ML-r2SCAN+rVV10 predicts that AgAuSn2Bi4 (P3) has an E_f of 0.07 eV per atom.
ML-PBEsol gives TiW2Co (Fm-3m) an E_f of 0.02 eV per atom.
ML-r2SCAN gives W3Re4Fe (P-6m2) an E_f of 0.06 eV per atom.
ML-r2SCAN predicts that YNb18InPd8Rh3 (Cmmm) has an E_f of -0.28 eV per atom.